Machine-learning estimates, not calculations

At the surrogate r2SCAN level, As migration by the vacancy mechanism in SiO2 (P3221) (α-quartz, on O's site, paired with a vacancy of O, charge +1) shows a migration barrier of 3.93 eV.